Estimates, from a fitted model

For each compound: ML-estimated electrical resistivity [μΩ cm]; ML-estimated characteristic Debye temperature [K]
LuBiRh is 103 190
MnRhSi is 132 400
Sn7O3 is 74 200
TbGdB4 is 51 570
Nb8O is 50 300
B2Fe3Li2 is 129 510
EuFe2Sb2 is 349 200
BaTa is 78 130
DyFe4As12 is 328 410
Y3Co29Ge4B10 is 97 470
MoS3 (space group Pm-3m, #221) is 102 290
Nb0.74Zr0.26B2 is 12.4 870
HfGeO is 61 400
Nb3In2S2 is 186 270
Ce3Co29Si4Cu10 is 70 380
SrMg1.92In0.08Pd2 is 17.0 240